Estimated by a model fitted to DFT

With estimated HSE06, we obtain for a Sc_Si substitution next to a Co interstitial in 4H-SiC in P63mc (remark: shallow levels aren't counted) a E(0/-1) − E_VBM of 2.95 eV.
With ML-predicted HSE06, we obtain for the nearest-neighbour configuration of Sb occupying one Hf site and a single S atom replacing O in hafnon (HfSiO4) a binding energy (positive if they attract) (S_O(+2) + Sb_Hf(+1) → S_O–Sb_Hf(+3)) of -0.43 eV.
With ML-HSE06, we obtain for B on interstitial sites with charge +1 in polar orthorhombic HfO2 a diffusion barrier of 1.25 eV.
With ML-estimated HSE06, we obtain for the W_Zr substitutional defect with the Al-on-Zr substitution as its nearest neighbour in Hf0.5Zr0.5O2 in hafnia's polar orthorhombic form, with Hf and Zr in alternate (001) planes (remark: shallow levels aren't counted) a thermodynamic charge transition level (-1/-2) from the valence band of 4.91 eV.